crystal & space group & theory & result \\
\hline
C$_4$H$_{14}$N$_2$O$_6$P$_2$Mg$_2$ & P2$_1$/c, monoclinic & ML-r²SCAN+rVV10 & hole mass 8 mₑ \\
CsRb$_3$As$_2$O$_5$ & Cm, monoclinic & ML-r²SCAN & hole mass 4 mₑ \\
Zn$_6$MgMn$_4$O$_{13}$ & P2$_1$, monoclinic & ML-r²SCAN+U & hole mass 6 mₑ \\
Ba$_5$CdIrO$_{10}$ & Pbcm, orthorhombic & ML-r²SCAN & hole mass 7 mₑ \\
Cu$_4$ZnV$_2$O$_8$ & P$\bar{4}$, tetragonal & ML-r²SCAN+U & hole mass 7 mₑ \\
NaMnTlV$_2$Cl$_{12}$ & P312, trigonal & ML-r²SCAN+U+rVV10 & hole mass 3.2 mₑ \\
Ba$_8$Sn$_4$Pd$_3$PtO$_{24}$ & Cmc2$_1$, orthorhombic & ML-r²SCAN & hole mass 10 mₑ \\
Cu$_3$Zn(P$_2$O$_7$)$_2$ & P2$_1$/c, monoclinic & ML-r²SCAN & hole mass 11 mₑ \\
Rb$_5$OBrCl$_2$ & P$\bar{1}$, triclinic & ML-r²SCAN+rVV10 & hole mass 5 mₑ \\
CaY$_8$MgNi$_6$O$_{20}$ & P1, triclinic & ML-r²SCAN+U & hole mass 4 mₑ \\
KBiMgSe$_3$ & P2$_1$/m, monoclinic & ML-r²SCAN+rVV10 & hole mass 1.3 mₑ \\
Tl$_4$SnSe$_4$ & P2$_1$/c, monoclinic & ML-r²SCAN+rVV10 & hole mass 1.1 mₑ \\
Ba$_3$N$_2$ & I$\bar{4}$2d, tetragonal & ML-r²SCAN+rVV10 & hole mass 1.2 mₑ \\
Co3Mn3Hf2O16 & Cm & ML-r²SCAN+U & hole mass 10 mₑ \\
In$_5$AgS$_8$ & I$\bar{4}$, tetragonal & ML-r²SCAN & hole mass 2.0 mₑ \\
RbNiGaF$_6$ & Imma, orthorhombic & ML-r²SCAN & hole mass 7 mₑ \\
Sr$_2$SnAsF$_3$ & Pmn2$_1$, orthorhombic & ML-r²SCAN & hole mass 0.4 mₑ \\
Tl$_6$TeO$_6$ & R$\bar{3}$, rhombohedral & ML-r²SCAN & hole mass 1.9 mₑ \\
ordered Hf$_{0.0625}$Zr$_{0.4375}$Ti$_{0.5}$Se$_3$ & P1, triclinic & ML-r²SCAN+rVV10, averaged at 300 K & average effective mass of holes 1.8 mₑ \\
Pa$_9$AlIn$_2$O$_{27}$ & P2$_1$, monoclinic & ML-r²SCAN & hole mass 2.6 mₑ \\
Mn$_5$H$_4$I$_2$S$_4$ & P2$_1$/c, monoclinic & ML-r²SCAN+rVV10 & hole mass 4 mₑ \\
Se$_4$H$_{10}$Cl$_2$O & P4$_2$/mmc, tetragonal & ML-r²SCAN+rVV10 & hole mass 1.8 mₑ \\
SrMnGeO$_5$ & P$\bar{3}$m1, trigonal & ML-r²SCAN+U+rVV10 & hole mass 3 mₑ \\
CaPS$_4$ & P$\bar{1}$, triclinic & ML-r²SCAN+rVV10 & hole mass 2.4 mₑ \\
Na$_2$SrThF$_8$ & C2, monoclinic & ML-r²SCAN & hole mass 9 mₑ \\
KNiAsO$_4$ & R$\bar{3}$, rhombohedral & ML-r²SCAN+U & hole mass 13 mₑ \\
Ca$_3$Ga$_2$O$_7$ & Cmc2$_1$, orthorhombic & ML-r²SCAN+U & hole mass 6 mₑ \\
ClF$_7$ & P312, trigonal & ML-r²SCAN+rVV10 & hole mass 17 mₑ \\
AgIn$_3$As$_2$Te$_2$ & C2, monoclinic & ML-r²SCAN & hole mass 0.4 mₑ \\
C$_8$H$_{11}$ClCuN$_2$O$_3$S & P$\bar{1}$, triclinic & ML-r²SCAN+rVV10 & hole mass 13 mₑ \\
Na$_3$TbSc$_2$S$_6$ & P$\bar{1}$, triclinic & ML-r²SCAN & hole mass 0.9 mₑ \\
C$_{10}$H$_{13}$NO & P2$_1$, monoclinic & ML-r²SCAN+rVV10 & hole mass 8 mₑ \\